cubic Cr in Im3̄m, no. 229, isolated Pa impurity | ML-r²SCAN | solution enthalpy referenced to the pure solute element: 2.47 eV
(100)-oriented triclinic NbP₂S₆ surface in P1, no. 1 | ML-r2SCAN+rVV10 | valence band maximum below the vacuum level: 5.69 eV
cubic AlNbAu₂ in Fm3̄m, no. 225 | ML-r²SCAN | elastic shear modulus: 21.3 GPa
Sr3Ce2UAs6 in C2/m | ML-r2SCAN+rVV10 | estimated bandgap: 0.16 eV